Estimated by a model fitted to DFT

[ML-estimated HSE] beta-Ga2O3 in C2/m, monoclinic, W–Cr defect pair (W_Ga–Cr_i): binding energy of the complex (W_Ga^{•} + Cr_i^{•} → (W_Ga-Cr_i)^{••}, > 0 is attractive) = -0.15 eV
[ML-HSE] monoclinic HfO2 in P21/c, Ag on Hf's site next to a vacancy of Hf: binding energy of the complex (Ag_Hf′′′ + V_Hf′′ → (Ag_Hf-V_Hf)′′′′′, > 0 is attractive) = 0.03 eV
[surrogate HSE] corundum (Al2O3), C–Ta defect pair (C_Al–Ta_Al): binding energy of the complex (C_Al′′′ + Ta_Al^{×} → (C_Al-Ta_Al)′′′, > 0 is attractive) = 3.27 eV